| crystal | symmetry | system | method | remark | (+1/0) level relative to the valence band maximum [eV] |
|---|---|---|---|---|---|
| Zn4TeSe3 | P-43m, #215 | Al substituting for Zn | ML-HSE06 hybrid DFT | further charges may be stable | 2.11 |